According to an ML model of the study of a defect (r²SCAN, against HSE06's band edges), a Pd atom occupying a Si lattice site (PdSi) in As3Mg2PSi2 [No. 5] (remark: further charges may be stable) has an energy of formation of the defect with the Fermi energy at the gap centre, in the growth limit that favours it of 2.64 eV.

At the ML-r²SCAN with HSE06 band edges level, a La-on-Mg antisite (LaMg) in La2MgTiO6 (lanthanum magnesium titanate) [No. 5] (in the growth that favours it most) (remark: further charges may be stable) shows a formation energy for E_F in the middle of the band gap of 0.72 eV.

At the ML-r²SCAN+rVV10 with HSE06 band edges level, Y on Sn's site in YAgSnS4 [Imma] (in the growth that favours it most) (remark: further charges may be stable) shows a formation energy for E_F in the middle of the band gap of 0.86 eV.

At the ML-r²SCAN+rVV10 with HSE06 band edges level, a N atom occupying a S lattice site (NS) in BaZrS3 (barium zirconium sulfide) [No. 62] (in the growth that favours it most) (remark: further charges may be stable) shows a formation energy for E_F in the middle of the band gap of 1.94 eV.